According to ML-r²SCAN+rVV10 shifted to the HSE06 gap, NaAg2BiCl6 (#217) has a RI (long-wavelength limit) of 1.96.